Learned estimates of DFT results for materials that may not exist (not calculations).

Formula; Symmetry; Theory; Debye temperature [K]
Y3ZnNaO6; C2/c, no. 15; ML-r2SCAN; 473
Al3Nb2Pr3; Immm, no. 71; ML-r2SCAN; 273
AuTeS2O8; P-1, no. 2; ML-r2SCAN; 237
Ba2Ca3Ga2; C2/m; ML-r2SCAN; 170
AuPd2Ga; Fm-3m; ML-r2SCAN; 202
Ga2InBa6; R-3m, no. 166; ML-r2SCAN; 128
ZnCu4Ti2Ge3; P-4m2, no. 115; ML-r2SCAN; 383
Au3Pd6Ag2Al2Mn; R-3m, no. 166; ML-r2SCAN; 252
CdZnHgF6; P42nm; ML-r2SCAN+U; 248
VMg4Y12S8; R3m, no. 160; ML-r2SCAN+rVV10; 350
Cu4MgSr; F-43m, no. 216; ML-r2SCAN; 263
PtMgO3; Cmcm, no. 63; ML-r2SCAN; 449